Within ML-r2SCAN+rVV10, Mg(0001) on PdSi(011) (MnP structure) (remark: this method failed a lab check) is found to have an interfacial cleavage energy of 1.94 J m⁻².